Estimates for ideal, clean interfaces

| Compound | Functional | Remark | Result |
|---|---|---|---|
| K(110) on top of IrO<sub>2</sub>(101) | ML-r2SCAN+rVV10 | this method has passed no lab check, and failed one on pairs that react | reversible work per unit area to separate the interface into two free surfaces 1.5 J/m2 |
| cubic BaNbO<sub>3</sub>(110) on monoclinic Nb<sub>6</sub>C<sub>5</sub>(021) | ML-r2SCAN+rVV10 | - | work per unit area to separate the interface into two free surfaces 1.7 J/m2 |
| α-Tl(0001) on rhombohedral RbNdO<sub>2</sub>(0001) | ML-r2SCAN+rVV10 | this method failed a lab check: work of separation | work per unit area to separate the interface into two free surfaces 0.4 J/m2 |
| pyrochlore Bi<sub>2</sub>Ir<sub>2</sub>O<sub>7</sub>(111) on trigonal CaIr<sub>2</sub>P<sub>2</sub>(10-10) | ML-r2SCAN+rVV10 | this method failed a lab check: work of separation | work per unit area to separate the interface into two free surfaces 2 J/m2 |
| I4/m Nb5Se4(110) on Fm-3m Al(100) | ML-r2SCAN+rVV10 | - | work per unit area to separate the interface into two free surfaces 1.3 J/m2 |
| B1 LaBi(100) on cubic SiC<sub>2</sub>N<sub>4</sub>(100) | ML-r2SCAN+rVV10 | this method failed a lab check: work of separation | work per unit area to separate the interface into two free surfaces 0.9 J/m2 |
| hexagonal Nb<sub>2</sub>AlC(0001) on tetragonal MoB(001) | ML-r2SCAN+rVV10 | - | work per unit area to separate the interface into two free surfaces 5.7 J/m2 |
| cubic Yb(111) on orthorhombic Cd<sub>2</sub>GeAs<sub>4</sub>(100) | ML-r2SCAN+rVV10 | this method failed a lab check: work of separation | work per unit area to separate the interface into two free surfaces 1.9 J/m2 |
| Immm V3B4(112) on P213 FeSi(100) | ML-r2SCAN+rVV10 | this method failed a lab check: work of separation | work per unit area to separate the interface into two free surfaces 4.3 J/m2 |
| TaN(10-11) (P-6m2) on tetragonal CsN<sub>3</sub>(110) | ML-r2SCAN+rVV10 | this method failed a lab check: work of separation | work per unit area to separate the interface into two free surfaces 0.9 J/m2 |
| tetragonal YSi<sub>2</sub>(001) on cubic InSb(100) | ML-r2SCAN+rVV10 | this method failed a lab check: work of separation | work per unit area to separate the interface into two free surfaces 1.4 J/m2 |
| AgMg(110) on top of corundum-structured Al<sub>2</sub>O<sub>3</sub>(0001) | ML-r2SCAN+rVV10 | this method failed a lab check: a work of adhesion's change between two substrates | reversible work per unit area to separate the interface into two free surfaces 1.1 J/m2 |
| L12 ScRh<sub>3</sub>(111) on bct In(110) | ML-r2SCAN+rVV10 | - | work per unit area to separate the interface into two free surfaces 2.9 J/m2 |
| cubic LaP(100) on hexagonal YCuO<sub>2</sub>(11-22) | ML-r2SCAN+rVV10 | - | work per unit area to separate the interface into two free surfaces 1.6 J/m2 |
| hexagonal Nb<sub>4</sub>AlC<sub>3</sub>(0001) on β-Li<sub>3</sub>Sb(110) | ML-r2SCAN+rVV10 | this method failed a lab check: work of separation | work per unit area to separate the interface into two free surfaces 2.2 J/m2 |
| pyrite-type PdSb<sub>2</sub>(100) on NaCl-type GdSb(100) | ML-r2SCAN+rVV10 | - | work per unit area to separate the interface into two free surfaces 1.4 J/m2 |
| ε-GaSe(0001) on trigonal Nd<sub>2</sub>O<sub>2</sub>Se(01-11) | ML-r2SCAN+rVV10 | - | work per unit area to separate the interface into two free surfaces 0.3 J/m2 |
| Pb(111) on top of C54-structured TiSi<sub>2</sub>(111) | ML-r2SCAN+rVV10 | this method has passed no lab check, and failed one on pairs that react | reversible work per unit area to separate the interface into two free surfaces 1 J/m2 |
| hexagonal BaAgP(0001) on orthorhombic KAuO<sub>2</sub>(001) | ML-r2SCAN+rVV10 | - | work per unit area to separate the interface into two free surfaces 0.1 J/m2 |
| Hf(0001) on top of baddeleyite-structured ZrO<sub>2</sub>(001) | ML-r2SCAN+rVV10 | this method failed a lab check: a work of adhesion's change between two substrates | reversible work per unit area to separate the interface into two free surfaces 2.8 J/m2 |
| hexagonal YCu<sub>5</sub>(0001) on palmierite-type Ba<sub>3</sub>V<sub>2</sub>O<sub>8</sub>(0001) | ML-r2SCAN+rVV10 | this method failed a lab check: work of separation | work per unit area to separate the interface into two free surfaces 0.8 J/m2 |
| Ti(0001) on VC(110) (rock salt structure) | ML-r2SCAN+rVV10 | this method has passed no lab check, and failed one on pairs that react | reversible work per unit area to separate the interface into two free surfaces 5.9 J/m2 |
| orthorhombic LaFeO<sub>3</sub>(100) on α-SrTa<sub>2</sub>O<sub>6</sub>(100) | ML-r2SCAN+rVV10 | - | work per unit area to separate the interface into two free surfaces 2.6 J/m2 |
| monoclinic Cu<sub>6</sub>Sn<sub>5</sub>(001) on orthorhombic Pd<sub>7</sub>Se<sub>4</sub>(010) | ML-r2SCAN+rVV10 | - | work per unit area to separate the interface into two free surfaces 2.4 J/m2 |